Within ML-r²SCAN, Li$_{15}$Tl$_{10}$I$_2$F$_3$ (space group P$\bar{3}$m1, #164) is found to have a predicted band gap of 0.0 eV.